Approximate values from a learned model for materials that may not exist:

ML-DFT (r2SCAN) predicts that ScHf6Ga4 [P-6m2] has a minimum unscreened plasma frequency of 1.89 eV.
ML-DFT (r2SCAN) gives Hf2Nb2CuRe [P4/mmm] a minimum unscreened plasma frequency of 3.45 eV.